Rough figures, taken from calculations and perturbed at random.

For interstitial hydrogen in cubic CaF2, the metastable trap level Et − Ev (0/-) expected from approximate HSE06 is about 5.60 eV.
Note that the approximate r²SCAN three-dimensional migration energy for Ar migration by the interstitial mechanism in CdTe (F-43m, zinc-blende, charge 0) is 0.9 eV.
Turning to the B-for-Si substitution at plane 3, site 2 (4-fold coordinated by Si) in a-Ti0.50Si0.50-on-Si contact sample 22, the approximate HSE06 (VASP, unrelaxed) bulk-to-site segregation energy amounts to about -0.45 eV.
Question: For As on Si's site next to a vacancy of Si in alpha-quartz SiO2 (P3221) (remark: As_Si–v_Si(+1) may not be converged), what is the trap level Et − Ev (+/0) in approximate PBE0? Answer: about 2.5 eV.
